Estimates, from a fitted model

# ML-estimated energy of formation [eV per atom]; ML-estimated linear expansion coefficient [10⁻⁶/K]; ML-estimated Debye temperature [K]
GdNiGa5 | -0.50 15.2 321
Ca5Ga3 | -0.42 21.5 260
Pb3BrF9 | -1.95 27.0 180
trigonal Sr2BeH6 [P-3m1] | -0.48 15.6 433
Li0.12Co0.96Ni0.04O2 | -1.15 12.2 433
Rb2NaYCl6 | -2.45 32.3 208
B2Mo3O12 | -2.09 18.0 366
tetragonal MnTbO4 [I4_1md] | -2.61 6.5 432